Machine-learning estimates for known or invented materials.

Interstitial H in Sc2S3 (C2/m) was studied in ML-hybrid DFT (HSE06) (remark: further charges may be stable), where its (0/+1) level relative to the valence band maximum equals 1.92 eV.
A substitutional Cl impurity at the S site in tetragonal YSF (yttrium fluorosulfide) (P4/nmm) was studied in ML-r²SCAN with HSE06 band edges (remark: further charges may be stable), where its (0/+1) level relative to the valence band maximum equals 2.24 eV.
Within ML-hybrid DFT (HSE06), the O vacancy in triclinic C<sub>16</sub>H<sub>14</sub>N<sub>2</sub>O<sub>5</sub> (P-1) (remark: further charges may be stable) is found to have a (0/+1) level relative to the valence band maximum of 0.25 eV.
Within ML-r²SCAN with HSE06 band edges, the O vacancy in rhombohedral copper vanadium oxide (CuVO<sub>3</sub>) (R-3) (remark: further charges may be stable) is found to have a (0/+1) level relative to the valence band maximum of 1.14 eV.